Surrogate-model predictions

Task: estimate the ML-r2SCAN+rVV10 result for Fe₃Al (110)/TiO (201).
Answer: work of separation 3.12 J/m²

Task: estimate the ML-r2SCAN+rVV10 result for Cu (111)/cubic GaN (110) (remark: this method failed a lab check: work of separation).
Answer: work of separation 1.93 J/m²